Estimates from a network trained on simulations for materials that may not exist (not simulated directly)

1. SrCu9Si2Se3 (space group Cmmm, orthorhombic): ML-DFT (r2SCAN) Im ε_inter at ħω = 1 eV 14
2. Ta2AuN (space group Cmcm, orthorhombic): ML-DFT (r2SCAN) Im ε_inter at ħω = 1 eV 34
3. Ni3Cu (space group P4/mmm, tetragonal): ML-DFT (r2SCAN) Im ε_inter at ħω = 1 eV 39
4. Mg6NiAl2 (space group P-62m, hexagonal): ML-DFT (r2SCAN) Im ε_inter at ħω = 1 eV 55